Rough figures, taken from calculations and perturbed at random.

As for the CuGaTe2(110) [I-42d]/Cs2ZrCl6(110) [Fm-3m] interface, the barrier height for electrons going from Cs2ZrCl6 to CuGaTe2 with approximate r²SCAN+rVV10 with HSE06 band edges comes out at -1.0 eV.
What does approximate hybrid DFT (HSE06) give for the Eb (positive = bound) for Fermi level at the host's own trapped hole's level of Si on In's site next to Zn on In's site in bixbyite In2O3 (Ia-3) (remark: the host may rearrange around Si_In–Zn_In(+2); the host may rearrange around Zn_In(+1))? about 0.16 eV.
Approximate HSE06+SOC predicts the segregation energy with respect to a bulk site for B for Si in plane 4 (site 1, with 4 Si as neighbours) at a contact of amorphous Ti0.50Si0.50 on Si, sample 5 to be -1.28 eV.
Method: approximate DFT (r2SCAN); property: migration barrier for 3D diffusion; structure: Cl migration by the interstitial mechanism in LiTaO3 (R3c, rhombohedral, charge -1) (remark: In r2SCAN another form that isn't compact lies up to 0.3 eV below the one that the barrier counts from); value: about 1.11 eV.
For reference, the approximate r²SCAN+rVV10 with HSE06 band edges barrier height for electrons going from GeTe to CaCN2 for R-3m CaCN2(01-12) on Fm-3m GeTe(110) is 2.7 eV.
The approximate DFT (r2SCAN) data give the free energy of solute segregation to grain boundaries for Cu with Zn in solid solution (650 K) as about -0.2 eV.
The short answer is that the approximate hybrid DFT (HSE06) Eb (positive = bound) for neutral defects for a defect pair of zinc incorporated on the gallium sublattice and zinc incorporated on the gallium sublattice in GaSb (gallium antimonide) is 0.43 eV.
Next is the MoxW1−xTe2 (x = 0.25)/MoSe2 vdW heterojunction, where approximate r²SCAN+rVV10 with HSE06 band edges puts the barrier height for electrons going from MoSe2 to Mo0.25W0.75Te2 at 0.51 eV.
Here the grain boundary segregation energy for the lowest-energy site for Pd with S in solid solution (700 K) is given by approximate DFT (r2SCAN) as -1.57 eV.
